Compound & Symmetry & Case & Theory & Remark & Result \\
\hline
amorphous Ge$_{23}$As$_{9}$Te$_{12}$Se$_{56}$ (at.%) & - & - & ML-r²SCAN+rVV10 & a learned potential made the glass & formation energy relative to the pure elements -0.12 eV per atom \\
AgHg$_{2}$AlS$_{4}$ & I-4 & - & ML-r²SCAN & - & ε$_{∞}$ (r2SCAN) 7.15 \\
AgZn$_{2}$O(BO$_{3}$) & P2$_{1}$/c & - & ML-r²SCAN+rVV10 & - & shear modulus μ 22.0 GPa \\
Ba$_{2}$La$_{8}$YBi$_{3}$O$_{20}$ & I4/mmm & - & ML-HSE & - & optical dielectric constant 4.38 \\
amorphous Dy$_{0.6}$Si$_{0.4}$O$_{1.7}$ on GaN & - & - & ML-r²SCAN with hybrid band edges & a learned potential made the glass; this method failed a lab check; 4f levels left out & barrier height for electrons going from GaN to Dy$_{0.6}$Si$_{0.4}$O$_{1.7}$ 2.51 eV \\
RhVS$_{3}$ & P3m1 & - & ML-r²SCAN+rVV10 & - & ΔE$_{f}$ -0.84 eV per atom \\
RaLa$_{2}$O$_{4}$ & Pnma & oxygen hopping between interstitial positions, ion charge: -2, path: the easiest & ML-r²SCAN on a learned potential's paths & - & E$_{m}$ 0.81 eV \\
amorphous As71Ta29 oxynitride with 27% N & - & - & ML-r²SCAN & a learned potential made the glass & energy of formation (E$_{form}$) -1.75 eV per atom \\